Compound	Space group	System	Theory	Remark	Result
tetragonal MgAg₉Ga₂	P4/mmm, #123	-	ML-r2SCAN meta-GGA	-	plasma frequency 7.28 eV
rhombohedral Mg₄PdIn₂Ag	R3̄m, #166	-	ML-r2SCAN meta-GGA	-	formation energy -0.30 eV/atom
Tl3In2GaCl6	P-1	-	ML-r2SCAN+rVV10	-	hole mass 0.65 m_e
triclinic NiV₆O₁₅	P1, #1	-	ML-r2SCAN+U	-	shear modulus 38.6 GPa
YNi4Ge2	I4/mcm	(110) surface	ML-r2SCAN meta-GGA	-	work function 3.14 eV
C15 MgCu₂ (111)/tetragonal CsAgO (110) interface	-	-	ML-r2SCAN+rVV10	this method failed a lab check	work of separation 1.20 J/m²
tetragonal TmAu₄	I4/m, #87	-	ML-r2SCAN meta-GGA	-	resistivity at 300 K 10.3 μΩ cm
tetragonal LiBaAgSiTe₄	I4̄, #82	-	ML-r2SCAN+D3	-	bulk modulus 30.4 GPa
Ga₀.₈₁₂₅Al₀.₁₈₇₅N/In₀.₀₆₂₅Al₀.₄₃₇₅Ga₀.₅N on a (101̄0) ZnO substrate	-	-	ML-HSE06+SOC	this method failed a lab check	hole barrier from the first layer into the second 0.09 eV
Cs2PdF6	Fm-3m	-	ML-r2SCAN+rVV10	-	predicted band gap 2.96 eV
rhombohedral Hf₃N	R32, #155	-	ML-r2SCAN meta-GGA	-	mean linear thermal expansion at 300 K 5.9 ppm/K
orthorhombic Ti₂Ni₂Si	Cmmm, #65	-	ML-r2SCAN meta-GGA	-	resistivity at 300 K 34.7 μΩ cm
amorphous Al0.9Ba0.1O1.45 on Ge	-	-	ML-r2SCAN with hybrid band edges	a learned potential made the glass; this method failed a lab check	electron barrier 2.84 eV
rhombohedral BaSn₃S₄	R3m, #160	-	ML-HSEsol	-	static dielectric constant 24.8
monoclinic CrTiVSe₄	Cm, #8	-	ML-r2SCAN meta-GGA	-	predicted band gap 0.11 eV
cubic In₇Ga₂₄ZrN₃₂	P4̄3m, #215	-	ML-r2SCANh	-	formation energy -0.48 eV/atom
CaAg2S2	P-3m1	Ag on Ca's site	ML-DD-RSH-CAM	further charges may be stable	transition level above valence band (0/-1) 0.29 eV
orthorhombic RbNaAu₂Te₂	Amm2, #38	-	ML-r2SCAN+rVV10	-	hole mass 0.56 m_e
tetragonal BaYPd₂O₅	P4/nmm, #129	single Pd ↔ Y site swap, charge: 0	ML-r2SCAN+U	-	energy to exchange two nearby atoms 2.63 eV
tetragonal Lu₂Mn₂O₅	I4, #79	-	ML-HSE06 hybrid DFT	-	electronic permittivity 4.04
Ba2OS	P4/nmm	(110) surface, from the bulk band edges	ML-HSE06 hybrid DFT	-	ionization potential 4.42 eV
Ir(001) on Cu2O(111) (cuprite structure)	-	-	ML-r2SCAN+rVV10	this method failed a lab check	work of separation 2.80 J/m²
Cu alloyed with H (T = 750 K)	-	-	ML-r2SCAN meta-GGA	-	free energy of segregation to grain boundaries -0.20 eV
amorphous Si56Zn23Ge21 oxide	-	-	ML-r2SCAN meta-GGA	a learned potential made the glass	static dielectric constant 5.67
Si0.5Ge0.5/Si0.28125Ge0.71875 on Si0.78125Ge0.21875(001)	-	-	ML-HSE06+SOC	this method failed a lab check	hole barrier from the first layer into the second -0.24 eV
rhombohedral MnGaHfO₇	R3̄, #148	-	ML-r2SCAN+U+rVV10	-	formation energy -2.11 eV/atom
niobium digermanide/diamond (110)	-	-	ML-r2SCAN with HSE06 band edges	this method failed a lab check	electron barrier 4.27 eV
Pnma Ca2Si(100) on R-3m RbTmO2(10-14), fit 2	-	-	ML-r2SCAN+rVV10 with HSE06 band edges	4f levels left out	valence offset (film less substrate) 4.02 eV
orthorhombic In₂AlSb₃	Cmc2₁, #36	-	ML-r2SCAN+rVV10	without LO-TO splitting	highest zone-center phonon 312 cm-1
stack with a mixed oxide of cesium (50%) and neodymium (50%) between amorphous SiO₂ and amorphous HfO₂	-	-	ML-r2SCAN meta-GGA	a learned potential made the glass; this method failed a lab check; the HfO2 is largely crystalline	threshold shift -1.274 V
non-crystalline Al₀.₇₉La₀.₂₁O₁.₅	-	-	ML-r2SCAN+rVV10	a learned potential made the glass	density 4.01 g/cm³
orthorhombic CsKGe₂Bi₂	I2₁2₁2₁, #24	-	ML-r2SCAN+rVV10	-	electron effective mass 0.40 m_e